{"formula": "orthorhombic Cs₂Ag₂ZrSe₄", "sg": "C222", "xc": "ML-r2SCAN+rVV10 and r2SCAN", "largest longitudinal e [C/m²]": 0.04}
{"formula": "tetragonal CaGe₂P₂", "sg": "P4₂mc", "xc": "ML-r²SCAN", "largest longitudinal e [C/m²]": 0.27}
{"formula": "trigonal LaCoThO₆", "sg": "P312", "xc": "ML-r2SCAN+U and HSE06", "largest longitudinal e [C/m²]": 0.41}
{"formula": "rhombohedral BaSrTeSe", "sg": "R3m", "xc": "ML-r2SCAN+rVV10 and r2SCAN", "largest longitudinal e [C/m²]": 0.05}
{"formula": "monoclinic NaCdGaS₃", "sg": "Cm", "xc": "ML-r2SCAN+rVV10 and r2SCAN", "largest longitudinal e [C/m²]": 0.38}
{"formula": "ScSnMoO6", "sg": "P42nm", "xc": "ML-PBEsol+U", "largest longitudinal e [C/m²]": 0.36}
{"formula": "orthorhombic thallium(I) arsenate", "sg": "Imm2", "xc": "ML-r²SCAN", "largest longitudinal e [C/m²]": 0.51}
{"formula": "orthorhombic KAg(NO₂)₂", "sg": "Fdd2", "xc": "ML-r²SCAN", "largest longitudinal e [C/m²]": 0.10}
{"formula": "tetragonal B₂TeS₂", "sg": "I4₁md", "xc": "ML-r2SCAN+rVV10 and r2SCAN", "largest longitudinal e [C/m²]": 0.26}
{"formula": "rhombohedral CaAl₂TiO₆", "sg": "R3", "xc": "ML-r²SCAN", "largest longitudinal e [C/m²]": 1.20}
{"formula": "tetragonal RbSr₂Y₃BiRuO₁₁", "sg": "P4bm", "xc": "ML-r2SCAN and HSE06", "largest longitudinal e [C/m²]": 0.66}
{"formula": "cubic LaNiBi", "sg": "F4̄3m", "xc": "ML-r²SCAN", "largest longitudinal e [C/m²]": 0.36}
{"formula": "monoclinic CaLuScZrS₆", "sg": "C2", "xc": "ML-r2SCAN+rVV10 and r2SCAN", "largest longitudinal e [C/m²]": 0.20}
{"formula": "monoclinic GdBiO₃", "sg": "Cm", "xc": "ML-r2SCAN and HSE06", "largest longitudinal e [C/m²]": 1.24}
{"formula": "monoclinic BiRuIrTeSe₂", "sg": "Pc", "xc": "ML-r2SCAN and HSE06", "largest longitudinal e [C/m²]": 0.21}
{"formula": "orthorhombic Mg₂LaTaN₄", "sg": "Pmn2₁", "xc": "ML-r²SCAN", "largest longitudinal e [C/m²]": 1.18}